Surrogate-model predictions

formula, method, remark, work of separation [J/m^2]
orthorhombic CaZrO3(100) covered by cubic AlAs(110), ML-predicted r2SCAN+rVV10, -, 1.95
cubic LuS(100) covered by cubic HoTl(100), ML-predicted r2SCAN+rVV10, -, 2.04
cubic GaAs(111)B covered by tetragonal Ti4O5(100), ML-predicted r2SCAN+rVV10, this method failed a lab check: work of separation, 2.07
fcc Pd(100) covered by cubic HfRu(111), ML-predicted r2SCAN+rVV10, -, 4.82
tetragonal AgGaSe2(101) covered by cubic K2Se(111), ML-predicted r2SCAN+rVV10, -, 0.31
scheelite-type CaZnF4(001) covered by D03 LaMg3(100), ML-predicted r2SCAN+rVV10, this method failed a lab check: work of separation, 1.79
I4/mmm TiAl3(101) on R-3m HgIn(10-14), ML-predicted r2SCAN+rVV10, -, 2.13
tetragonal Cu2HgSiTe4(110) covered by orthorhombic Sn2S3(001), ML-predicted r2SCAN+rVV10, -, 0.3
rhombohedral Cs2O(0001) covered by C15 YPt2(111), ML-predicted r2SCAN+rVV10, this method failed a lab check: work of separation, 0.71
WC-type ZrTe(10-10) covered by hexagonal TaS2(0001), ML-predicted r2SCAN+rVV10, -, 0.36
monoclinic HfO2(111) covered by bcc Li(110), ML-predicted r2SCAN+rVV10, this method failed a lab check: work of separation, 1.22
hexagonal CdSe(11-20) covered by triclinic CaGe2O5(100), ML-predicted r2SCAN+rVV10, -, 0.43
cubic LaH2(111) covered by hexagonal Tb(0001), ML-predicted r2SCAN+rVV10, -, 1.79
cubic KBr(100) covered by orthorhombic GeS(001), ML-predicted r2SCAN+rVV10, -, 0.19
P4/mmm MnAl(201) on Pmmn Cu3Ge(001), ML-predicted r2SCAN+rVV10, -, 2.61
P21/m Nb2Se3(10-1) on Pm-3m LaPd3(110), ML-predicted r2SCAN+rVV10, -, 1.46
P63/mmc Ta2GaC(0001) on R-3m Ca2PI(0001), ML-predicted r2SCAN+rVV10, this method failed a lab check: work of separation, 0.64
P3112 V6C5(0001) on Cmc21 Si2N2O(010), ML-predicted r2SCAN+rVV10, this method failed a lab check: work of separation, 2.78
antiperovskite Sr3BiN(110) covered by tetragonal CuGaS2(110), ML-predicted r2SCAN+rVV10, -, 1.27
rhombohedral Bi2Se3(0001) covered by rhombohedral SrSn2As2(0001), ML-predicted r2SCAN+rVV10, this method failed a lab check: work of separation, 0.42
fcc Pd(111) covered by cubic Ir3Ge7(110), ML-predicted r2SCAN+rVV10, -, 3.52
P4/nmm SrHBr(001) on P4/nmm BaHfN2(001), ML-predicted r2SCAN+rVV10, -, 0.42
cubic InAs(110) covered by cubic Fe(100), ML-predicted r2SCAN+rVV10, this method failed a lab check: work of separation, 2
Cu3Au(111) on NiSi(011) (MnP structure), ML-predicted r2SCAN+rVV10, "this method has passed no lab check, and failed one on pairs that react", 2.8